Estimates, from a fitted model

# ML-estimated C11 [gigapascals]; ML-estimated polycrystalline shear modulus [GPa]; ML-estimated bulk modulus B [GPa]; ML-estimated enthalpy of formation [eV/atom]; ML-estimated melting point [K]
B2CCo2Gd | 309, 91, 180, -0.48, 1951
Mg0.7Sr0.3HgO2 | 128, 28.9, 80, -1.78, 1456
C0.99B0.01 | 1035, 494, 420, -0.02, 2280
BaCl6Ru (R-3m, No. 166) | 31.7, 10.5, 23, -1.56, 716
H2O2Sr (P-3m1, No. 164) | 87, 19.4, 31, -2.01, 1007
K3N0.95S0.05 | 20.2, 4.00, 12, 0.03, 638
MnO4Si | 279, 65, 80, -2.41, 1456
Al0.97Zn0.03 | 112, 30.3, 76, -0.04, 866
AgLa0.01Ga0.99Se2 | 76, 17.2, 52, -0.52, 1134
ordered In0.5Ga0.5S2 | 53, 17.2, 31, -0.67, 1087
Ce2Ge2Si9Zn | 150, 54, 90, -0.31, 1296
Mn3Nb2O8 | 243, 57, 150, -2.54, 1733
NO4 | 17.3, 5.6, 8, 0.02, 217
Mg0.97Fe0.03O2H2 | 158, 37.5, 43, -1.89, 1002
Au0.9Ba0.1 (Fm-3m, No. 225) | 146, 24.6, 110, -0.24, 1377
CuO4Yb2 | 290, 60, 140, -2.85, 1970
CaO6 | 47.6, 12.9, 25, -0.84, 586
Ti0.74V0.26 (Im-3m, No. 229) | 133, 29.5, 110, 0.01, 1643
CIr (Fm-3m, No. 225) | 605, 131, 320, 0.35, 1843
NbSeV | 209, 62, 120, -0.65, 1939
Ti0.6Nb0.4B1.97 | 649, 253, 260, -0.98, 3331
Co8CuGa3 (P63mc, No. 186) | 245, 65, 170, -0.17, 1331
Zr3GeC4 | 311, 91, 170, -0.54, 2298
CuNPd (Fm-3m, No. 225) | 225, 44.5, 150, 0.23, 1260
AsO3Tl3 (R3m, No. 160) | 42.2, 8.7, 27, -0.99, 681
Cu0.87Ag0.13 (Fm-3m, No. 225) | 163, 45.2, 130, 0.03, 1217
CaCeNi4 | 150, 42.7, 110, -0.37, 1342
Cr2O8Zr | 115, 28.3, 53, -2.19, 1190
C0.08Zr0.92Ga12 | 103, 31.8, 70, -0.19, 641
Pd2.406Pt0.05Au0.704Sn0.84 | 207, 45.7, 160, -0.42, 1315
CoPdTi | 245, 62, 180, -0.46, 1450
Mg2CuH6 | 90, 32.2, 49, -0.09, 774